Estimates, from a fitted model

# ML-estimated band gap [electron volts]; ML-estimated thermal conductivity [W/(cm K)]
Lu0.26Y0.74VO4: 3.7 0.074
Lu2ZnS4: 2.7 0.032
Cu2RuS7Te: 1.1 0.022
Ta2InNO5: 2.8 0.036
Cu1.78Ag0.22ZnSnS4: 1.5 0.028
LiCuAsO4: 3.0 0.038
Bi0.05Sb1.95Te3: 0.23 0.013
Cd0.98Hg0.02Se: 1.6 0.045
NiCu2GeS4: 1.4 0.029
Ama2 Na3LaSi3O9: 6.3 0.018
Cd4HCSO5: 2.9 0.014
GaSb0.98As0.02: 0.66 0.19
C2/c GeNaO5V: 2.8 0.034
Sn0.8Mn0.2N: 1.0 0.09
Fm-3m Na2Se0.04S0.96: 2.4 0.058
Fe7As4Cl2S16: 1.1 0.024